Ca4Ge3Si [#25], (001) surface by ML-r2SCAN => work function 2.18 eV
TaTi29N31 [#156], (11-22) surface by ML-r2SCAN => work function 3.42 eV
Ag3Mg5 [#140], (112) surface by ML-r2SCAN => work function 3.73 eV
Ni2YGe2 [#129], (101) surface by ML-r2SCAN => work function 3.48 eV
Sc18Se13S3N3 [#225], (111) surface by ML-r2SCAN => work function 4.02 eV
ThAsPt2 [P-3m1], (0001) surface by ML-r2SCAN => work function 4.53 eV
BaSc [#62], (001) surface by ML-r2SCAN+rVV10 => work function 2.45 eV
LiN [Pnma], (100) surface by ML-r2SCAN => work function 2.30 eV
HfSe5 [#63], (021) surface by ML-r2SCAN+rVV10 => work function 5.14 eV
In3Cu8Mg [#156], (11-20) surface by ML-r2SCAN => work function 4.25 eV
PdGeSe [P213], (201) surface by ML-r2SCAN => work function 4.93 eV
Ga2Co [#64], (001) surface by ML-r2SCAN => work function 4.41 eV
TiMo4Ge3 [I4/mcm], (001) surface by ML-r2SCAN => work function 3.98 eV
TaTi7O16 [#111], (112) surface by ML-r2SCAN => work function 4.17 eV
CoTc5 [#65], (131) surface by ML-r2SCAN => work function 4.83 eV
NiCo4Fe2Ge [#123], (001) surface by ML-r2SCAN => work function 4.44 eV